# Output of a DFT surrogate for known or invented materials

[ML-r2SCAN+rVV10 with HSE06 band edges] monoclinic Pt5Se4(001) on top of hexagonal TlInS2(0001) (remark: this method failed a lab check): Schottky barrier height for electrons = 0.57 eV
[ML-r2SCAN+rVV10 with HSE06 band edges] body-centered tetragonal In(101) on top of hexagonal Ba4Ta2O9(0001) (remark: this method failed a lab check): Schottky barrier height for electrons = 2.27 eV
[ML-r2SCAN+rVV10 with HSE06 band edges] rhombohedral Ni3S2(10-11) on top of orthorhombic YF3(101) (remark: this method failed a lab check): Schottky barrier height for electrons = 3.81 eV
[ML-r2SCAN+rVV10 with HSE06 band edges] Pm-3m HfIr3(111) on C2/c Y2SiO5(11-1) (remark: this method failed a lab check): Schottky barrier height for electrons = 2.61 eV
[ML-r2SCAN+rVV10 with HSE06 band edges] Fm-3m La(111) on Pnnm HgS(010) (remark: this method failed a lab check): Schottky barrier height for electrons = 0.26 eV
[ML-r2SCAN+rVV10 with HSE06 band edges] fcc Ag(111) on top of orthorhombic MgTe2O5(010) (remark: this method failed a lab check): Schottky barrier height for electrons = 1.20 eV
[ML-r2SCAN+rVV10 with HSE06 band edges] tetragonal Ni3P(110) on top of trigonal MgO2H2(0001) (remark: this method failed a lab check): Schottky barrier height for electrons = 4.20 eV
[ML-r2SCAN+rVV10 with HSE06 band edges] trigonal Ag2F(10-10) on top of ε-ZnO2H2(001) (remark: this method failed a lab check): Schottky barrier height for electrons = 2.13 eV
[ML-r2SCAN+rVV10 with HSE06 band edges] rock-salt TbTe(100) on top of hexagonal LaSeF(10-14), fit 2 (remark: this method failed a lab check; 4f levels left out): Schottky barrier height for electrons = -0.12 eV
[ML-r2SCAN+rVV10 with HSE06 band edges] tetragonal Pt3Ge(101) on top of cubic CsH(100) (remark: this method failed a lab check): Schottky barrier height for electrons = 0.83 eV
[ML-r2SCAN+rVV10 with HSE06 band edges] hexagonal TaSi2(0001) on top of orthorhombic GeS(100) (remark: this method failed a lab check): Schottky barrier height for electrons = 0.74 eV
[ML-r2SCAN+rVV10 with HSE06 band edges] R-3m Bi(01-12) on P63/mmc MoSe2(0001) (remark: this method failed a lab check): Schottky barrier height for electrons = 0.38 eV
[ML-r2SCAN+rVV10 with HSE06 band edges] tetragonal MnAl(001) on top of cubic KCl(100) (remark: this method failed a lab check): Schottky barrier height for electrons = 1.89 eV
[ML-r2SCAN+rVV10 with HSE06 band edges] Pnma Ni2Ge(001) on Fm-3m CsF(110) (remark: this method failed a lab check): Schottky barrier height for electrons = 2.56 eV
[ML-r2SCAN+rVV10 with HSE06 band edges] fcc Cu(110) on top of hexagonal CaP(10-10) (remark: this method failed a lab check): Schottky barrier height for electrons = 0.39 eV
[ML-r2SCAN+rVV10 with HSE06 band edges] tetragonal Nb4O5(100) on top of cubic BP(110) (remark: this method failed a lab check): Schottky barrier height for electrons = 1.27 eV
[ML-r2SCAN+rVV10 with HSE06 band edges] P-6m2 NbN(10-10) on P-3m1 MgI2(0001) (remark: this method failed a lab check): Schottky barrier height for electrons = 2.97 eV
[ML-r2SCAN+rVV10 with HSE06 band edges] tetragonal W5Si3(110) on top of cubic InAs(100) (remark: this method failed a lab check): Schottky barrier height for electrons = -0.12 eV
[ML-r2SCAN+rVV10 with HSE06 band edges] cubic Nb3Pt(110) on top of sillenite Bi12SiO20(110) (remark: this method failed a lab check): Schottky barrier height for electrons = 1.08 eV
[ML-r2SCAN+rVV10 with HSE06 band edges] monoclinic TaSe3(001) on top of β-Lu2Si2O7(110) (remark: this method failed a lab check): Schottky barrier height for electrons = 4.01 eV
[ML-r2SCAN+rVV10 with HSE06 band edges] fcc Cu(111) on top of rhombohedral RbTmO2(0001) (remark: this method failed a lab check; 4f levels left out): Schottky barrier height for electrons = 4.40 eV
[ML-r2SCAN+rVV10 with HSE06 band edges] R-3m B13C2(01-12) on Ia-3 In2O3(110) (remark: this method failed a lab check): Schottky barrier height for electrons = -0.43 eV
[ML-r2SCAN+rVV10 with HSE06 band edges] body-centered tetragonal In(001) on top of wurtz-stannite Cu2MgSiS4(010) (remark: this method failed a lab check): Schottky barrier height for electrons = 1.39 eV
[ML-r2SCAN+rVV10 with HSE06 band edges] 1T-PdTe2(0001) on top of antifluorite Li2O(111), fit 2 (remark: this method failed a lab check): Schottky barrier height for electrons = 5.38 eV